Machine-learning estimates, not calculations

According to ML-estimated HSE06 hybrid DFT, niobium incorporated on the zirconium sublattice next to the vanadium interstitial in monoclinic ZrO2 (remark: shallow levels aren't counted) has a transition level below conduction band (+2/+1) of 1.81 eV.

At the surrogate HSE06 level, a single Zn atom replacing Sr next to one Si atom in place of a host Ti atom in tetragonal SrTiO3 (remark: shallow levels aren't counted) shows an energy of the 0/-2 transition below the conduction band bottom of 0.06 eV.

At the ML-estimated HSE06 level, an O vacancy paired with a Cu interstitial in HfZrO4 (Pc) (an ordered alloy) (remark: shallow levels aren't counted) shows a charge transition level (+3/+1) below the conduction band minimum of 2.28 eV.

At the surrogate HSE06 level, an Ag_Si substitution paired with a H interstitial in 3C-SiC (remark: shallow levels aren't counted) shows a charge transition level (0/-1) below the conduction band minimum of 1.31 eV.

According to ML-predicted HSE06, an extra Cu atom between lattice sites as a nearest neighbour of a single Si atom replacing C in diamond (remark: shallow levels aren't counted) has a transition level below conduction band (0/-1) of 1.1 eV.

According to estimated HSE06, the Al-on-Hf substitution as a nearest neighbour of a single F interstitial in HfO2 (Pca21) (remark: shallow levels aren't counted) has a CBM-referenced depth of ε(0/-2) of 4.29 eV.

According to estimated HSE06, the Se_O-V_Zn pair in wurtzite ZnO (remark: shallow levels aren't counted) has a transition level below conduction band (-1/-2) of 0.64 eV.

At the ML-predicted HSE06 level, the nearest-neighbour pair of one Sn atom in place of a host Ge atom and an extra Fe atom between lattice sites in diamond-cubic Ge (Fd-3m) (remark: shallow levels aren't counted) shows a +1/0 thermodynamic level below the CBM of 0.24 eV.

At the estimated HSE06 level, the W_In substitutional defect and the Ta-on-In substitution side by side in zinc-blende InP (remark: shallow levels aren't counted) shows a charge transition level (+1/0) below the conduction band minimum of 0.09 eV.

At the surrogate HSE06 level, the Li_In-Y_Zn pair in InGaZnO4 (P2/m) (an ordered alloy) (remark: shallow levels aren't counted) shows a distance of the +1/0 level below the conduction band of 2.5 eV.

At the estimated HSE06 level, a single Fe atom replacing Mg as a nearest neighbour of one N atom in an interstitial position in rock-salt MgO (remark: shallow levels aren't counted) shows a transition level below conduction band (+3/+2) of 6.06 eV.

According to estimated HSE06, a complex of an Ag atom occupying an Al site and Be on the Al site in alpha-Al2O3 (R-3c) (remark: shallow levels aren't counted) has a -2/-3 level below the conduction band minimum of 5.13 eV.

At the surrogate HSE06 level, a single Li interstitial with interstitial Li as its nearest neighbour in alpha-quartz SiO2 (P3221) (remark: shallow levels aren't counted) shows a E_C − ε(+2/0) of 2.81 eV.

At the ML-predicted HSE06 level, vanadium in an interstitial position adjacent to Hf at the Ti position in rutile (titanium dioxide) (remark: shallow levels aren't counted) shows an E$_c$ − ε(+1/0) of 0.37 eV.

At the ML-HSE06 level, substitutional Zr on the Al site with O substituting for N as its nearest neighbour in wurtzite AlN (remark: shallow levels aren't counted) shows a E_C − ε(0/-1) of 0.77 eV.

According to estimated HSE06, a vacancy of O next to interstitial Cu in zircon-type HfSiO4 (remark: shallow levels aren't counted) has a +3/+1 thermodynamic level below the CBM of 4.74 eV.